Rough figures, taken from calculations and perturbed at random

According to approximate hybrid DFT (HSE06), Co migration by the interstitial mechanism in SiC (F-43m) (3C, charge 0, unpaired electrons: 1) has a migration barrier for 3D diffusion of 2.25 eV.